## In0.4375Al0.5625As0.75Sb0.25/In0.5Al0.5As heterostructure (substrate: InP(001))
ML-HSE06 with spin–orbit coupling results
remark: this method failed a lab check
barrier height for electrons going from In0.4375Al0.5625As0.75Sb0.25 to In0.5Al0.5As: -0.14 eV

## In0.375Ga0.625Sb/Al0.9375Ga0.0625As0.25Sb0.75 heterostructure (substrate: GaSb(001))
ML-HSE06 with spin–orbit coupling results
remark: this method failed a lab check
barrier height for electrons going from In0.375Ga0.625Sb to Al0.9375Ga0.0625As0.25Sb0.75: 0.42 eV

## GaAs/Si heterostructure (substrate: GaAs(001))
ML-HSE06 with spin–orbit coupling results
remark: this method failed a lab check
barrier height for electrons going from GaAs to Si: -0.62 eV

## ZnS0.4375Te0.5625/MgS0.5Se0.5 heterostructure (substrate: InP(001))
ML-HSE06 with spin–orbit coupling results
remark: this method failed a lab check
barrier height for electrons going from ZnS0.4375Te0.5625 to MgS0.5Se0.5: 0.20 eV

## ZnS0.4375Te0.5625/GaAs0.5625Sb0.4375 heterostructure (substrate: GaAs(001))
ML-HSE06 with spin–orbit coupling results
remark: this method failed a lab check
barrier height for electrons going from ZnS0.4375Te0.5625 to GaAs0.5625Sb0.4375: -0.30 eV

## In0.0625Ga0.9375As/InP on InP(001)
ML-HSE06 with spin–orbit coupling results
remark: this method failed a lab check
barrier height for electrons going from In0.0625Ga0.9375As to InP: 0.16 eV

## Si0.875Sn0.125/Si0.15625Ge0.84375 heterostructure (substrate: Si0.75Ge0.25(110))
ML-HSE06 with spin–orbit coupling results
remark: this method failed a lab check
barrier height for electrons going from Si0.875Sn0.125 to Si0.15625Ge0.84375: 0.33 eV

## Al0.5625Ga0.4375As0.5P0.5/Al0.8125Ga0.1875P heterostructure (substrate: Ge(001))
ML-HSE06 with spin–orbit coupling results
remark: this method failed a lab check
barrier height for electrons going from Al0.5625Ga0.4375As0.5P0.5 to Al0.8125Ga0.1875P: -0.31 eV

## In0.1875Al0.25Ga0.5625As/GaAs0.25P0.75 heterostructure (substrate: GaAs(001))
ML-HSE06 with spin–orbit coupling results
remark: this method failed a lab check
barrier height for electrons going from In0.1875Al0.25Ga0.5625As to GaAs0.25P0.75: 0.07 eV

## AlSb/AlP0.0625Sb0.9375 on InAs(001)
ML-HSE06 with spin–orbit coupling results
remark: this method failed a lab check
barrier height for electrons going from AlSb to AlP0.0625Sb0.9375: -0.02 eV

## Al0.4375Ga0.5625N/Mg0.0625Cd0.125Zn0.8125O heterostructure (substrate: AlN(10−10))
ML-HSE06 with spin–orbit coupling results
remark: this method failed a lab check
barrier height for electrons going from Al0.4375Ga0.5625N to Mg0.0625Cd0.125Zn0.8125O: -1.12 eV

## In0.3125Al0.6875As0.1875P0.8125/ZnSe on GaAs0.625Sb0.375(001)
ML-HSE06 with spin–orbit coupling results
remark: this method failed a lab check
barrier height for electrons going from In0.3125Al0.6875As0.1875P0.8125 to ZnSe: -0.05 eV

## In0.4375Al0.375Ga0.1875As0.875Sb0.125/In0.75Ga0.25As0.375Sb0.625 on GaSb(001)
ML-HSE06 with spin–orbit coupling results
remark: this method failed a lab check
barrier height for electrons going from In0.4375Al0.375Ga0.1875As0.875Sb0.125 to In0.75Ga0.25As0.375Sb0.625: -0.10 eV

## Al0.9375Ga0.0625P/In0.3125Al0.6875P heterostructure (substrate: GaP(001))
ML-HSE06 with spin–orbit coupling results
remark: this method failed a lab check
barrier height for electrons going from Al0.9375Ga0.0625P to In0.3125Al0.6875P: 0.07 eV

## Zn0.6875Cd0.3125Se/ZnS0.4375Te0.5625 heterostructure (substrate: Zn0.75Cd0.25Se(001))
ML-HSE06 with spin–orbit coupling results
remark: this method failed a lab check
barrier height for electrons going from Zn0.6875Cd0.3125Se to ZnS0.4375Te0.5625: 0.66 eV

## AlAs0.25P0.75/In0.5625Al0.4375As heterostructure (substrate: In0.875Al0.125As(001))
ML-HSE06 with spin–orbit coupling results
remark: this method failed a lab check
barrier height for electrons going from AlAs0.25P0.75 to In0.5625Al0.4375As: 0.06 eV